compound	space group	system	functional	remark	result
ZrV2Cr3B4SbO17	P-1	-	ML-r2SCAN+U	-	Curie Weiss temperature 0 K
RuPd2Zn	P4/mmm	-	ML-r2SCAN meta-GGA	-	sunlight absorbed by an opaque piece 30.0 %
(110) Rh2Sb2S6 surface	C2/m	from the bulk band edges	ML-HSE06 hybrid DFT	-	electron affinity 4.41 eV
tau-Ti2Co21B6	-	-	ML-r2SCAN meta-GGA	-	states at Fermi level 0.79 per eV per atom
Hf5Ag2Au3Al15	I4mm	-	ML-r2SCAN meta-GGA	-	interband ε2 (5 eV) 9.3
CaHgFeBO5	P21/c	-	ML-r2SCAN+U	-	lead of parallel spins over the best other order -78 meV per magnetic atom
Sc5ZnZr4	P4/mmm	-	ML-r2SCAN meta-GGA	probably metallic, and in good metals electrons carry most of the heat	minimum lattice thermal conductivity 0.739 W/(m K)
a-Ga65Te35	-	-	ML-r2SCAN+rVV10	a learned potential made the glass	mean coordination 3.9
NaY2Ti2O5S2	P4/mmm	-	ML-r2SCAN meta-GGA	-	Young's modulus 119 GPa
ordered Sc3Te0.5Se1.5	P-3m1	-	ML-r2SCAN+rVV10	-	reflectance (633 nm) 49.9 %
NaCr5S8	C2/m	-	ML-r2SCAN meta-GGA	-	Poisson ratio 0.260
Ba6Sr3Ag3Sb7	P63mc	-	ML-r2SCAN+rVV10 and r2SCAN	-	largest clamped film e31f 0.110 C/m²
chalcopyrite CdSnSb2	-	O_Sb center, in the growth that favours it most	ML-r2SCAN+rVV10 with HSE06 band edges	further charges may be stable	formation energy with Fermi level at valence band top (charge +1) 1.95 eV
MnFe5Al2	P-4m2	-	ML-r2SCAN meta-GGA	-	universal anisotropy index 6.5
Zr4AuPdY2	I-4	-	ML-r2SCAN meta-GGA	-	interband ε2 (5 eV) 7.25
Pm-3m SrTiO3(100) on P-1 HfZrO4(110) [baddeleyite (110)]	-	-	ML-r2SCAN+rVV10	-	shortest distance across 1.90 Å